Estimated by a model fitted to DFT

formula; symmetry; system; method; result
sinoite (Si2N2O); -; Ti on the Si sublattice and the H interstitial on neighbouring sites; estimated HSE06; binding energy (positive if they attract) (between neutral defects) 1.48 eV
zinc-blende ZnS; -; nearest-neighbour configuration of one Si atom in place of a host Zn atom and the B_Zn substitutional defect; ML-HSE06; equilibrium binding energy at the conduction band's bottom 0.47 eV
InGaZnO4; P2/m; 1NN complex of As on the Ga sublattice with the Zr-on-In substitution, an ordered alloy; ML-HSE06; binding energy, neutral complex from neutral partners 0.15 eV
rutile GeO2; -; H_i-K_i pair; ML-predicted HSE06; complex binding energy with E_F at the conduction band's bottom 0.04 eV
θ-Al2O3; -; one Ga atom in place of a host Al atom and one Na atom in place of a host Al atom on neighbouring sites; ML-HSE06; binding energy (positive if they attract) (Ga_Al(0) + Na_Al(-2) → Ga_Al–Na_Al(-2)) -0.03 eV
wurtzite GaN; P63mc; nearest-neighbour pair of a single Fe atom replacing Ga and Ga at an interstitial site; estimated HSE06; binding energy (attraction positive) for Fe_Ga(-1) + Ga_i(+1) → Fe_Ga–Ga_i(0) 1.95 eV
4H-SiC; P63mc; interstitial Mn directly beside interstitial F; ML-estimated HSE06; binding energy (positive if they attract) (Fermi level at mid-gap) 1.16 eV
hexagonal BN; -; nearest-neighbor pair of interstitial Co and Ti on the B site; ML-predicted HSE06; binding energy (positive if they attract) (Ti_B(0) + Co_i(0) → Ti_B–Co_i(0)) 2.27 eV
C; Fd-3m; single C vacancy next to an extra Cr atom between lattice sites; estimated HSE06; charge-neutral pair binding energy 9.45 eV
rutile TiO2; -; Hf on Ti's site next to Lu on Ti's site; surrogate HSE06; binding energy in the neutral charge state -0.03 eV
ZB GaAs; -; La on the Ga sublattice and a single Fe interstitial on neighbouring sites; ML-estimated HSE06; pair binding energy for a Fermi level at the conduction band's bottom 0.17 eV
β-Ga2O3; -; scandium substituting for gallium next to a copper interstitial; ML-estimated HSE06; complex binding energy for total charge -1 0.34 eV
alpha-SnO; P4/nmm; F_O-C_i complex; surrogate HSE06; complex binding energy with E_F at mid-gap -0.04 eV
cubic BAs; F-43m; single B vacancy as a nearest neighbour of substitutional N on the As site; ML-predicted HSE06; reaction energy gain for N_As(0) + v_B(0) → N_As–v_B(0) 0.79 eV
m-ZrO2; -; first-neighbour pair formed by one C atom in an interstitial position and an interstitial Ni atom; ML-estimated HSE06; binding energy (Fermi level at the conduction band's bottom) 0.69 eV
molybdenite (MoS2); P63/mmc; one Ge atom in place of a host Mo atom immediately neighbouring an interstitial Cr atom; ML-HSE06; fixed-charge binding energy (q = +1) 1.35 eV
wurtzite AlN; P63mc; P on N's site next to Y on Al's site; surrogate HSE06; binding energy of the complex formed via P_N(+2) + Y_Al(0) → P_N–Y_Al(+2) 0.57 eV
monoclinic HfO2; -; interstitial K next to interstitial vanadium; ML-estimated hybrid DFT (HSE06); binding energy (positive if they attract) (Fermi level at the conduction band's bottom) 0.55 eV
α-quartz SiO2; -; extra, interstitial chromium atom beside a Hf_Si substitution; ML-estimated HSE06; binding energy (positive if they attract) (between neutral defects) 0.61 eV
A-La2O3; -; Sn at a La site paired with interstitial H; ML-HSE06; charge-conserving binding energy for Sn_La(-3) + H_i(-1) → Sn_La–H_i(-4) 0.12 eV
tetragonal SrTiO3; I4/mcm; complex of iron in place of one titanium atom and a Hf_Ti substitution; surrogate HSE06; binding energy (positive if they attract) (between neutral defects) -0.04 eV
zinc-blende GaP; F-43m; Be on Ga's site next to Si on P's site; estimated HSE06; complex binding energy with E_F at the conduction band's bottom -0.53 eV
wurtzite ZnO; P63mc; In on Zn's site next to Y on Zn's site; ML-estimated HSE06; binding energy of the +2 complex -0.46 eV
rhombohedral LaAlO3; -; C on Al's site next to W on Al's site; ML-HSE06; binding energy for E_F pinned at mid-gap 0.29 eV
In0.5Ga0.5As, with In and Ga in alternate (001) planes (the real alloy is mostly random); -; Re on Ga's site next to Si on In's site; surrogate HSE06; binding energy of the +2 complex -0.25 eV
diamond cubic Si; -; Al_Si-Mo_Si pair; estimated HSE06; binding energy associated with Al_Si(-1) + Mo_Si(+1) → Al_Si–Mo_Si(0) 0.8 eV
2H-WSe2; P63/mmc; complex of In occupying one W site and Al substituting for W at nearest-neighbour separation; ML-HSE06; binding energy (positive if they attract) (Al_W(-2) + In_W(-1) → Al_W–In_W(-3)) -0.49 eV
bixbyite Sc2O3; -; Se in place of one O atom next to Zr on the Sc site; ML-HSE06; binding energy of the pair in charge state +5 -0.99 eV
cubic In2O3; -; complex of Ge replacing an In atom and a Ge_In substitution; ML-estimated HSE06; charge-conserving binding energy for Ge_In(+1) + Ge_In(+1) → Ge_In–Ge_In(+2) -0.3 eV
diamond-cubic Ge; -; nearest-neighbor pair of Zn on the Ge site and Ga substituting for Ge; surrogate HSE06; stabilization energy of the pair in Ga_Ge(-1) + Zn_Ge(-2) → Ga_Ge–Zn_Ge(-3) -0.88 eV
cubic Y2O3; -; complex of B replacing an Y atom and a Mn interstitial; estimated HSE06; stabilization energy of the pair in B_Y(0) + Mn_i(+2) → B_Y–Mn_i(+2) 1.41 eV
ZB InP; -; complex of a single Ga atom replacing P and the Sn-on-In substitution at nearest-neighbour separation; estimated HSE06; fixed-charge binding energy for Ga_P(0) + Sn_In(+1) → Ga_P–Sn_In(+1) 0.43 eV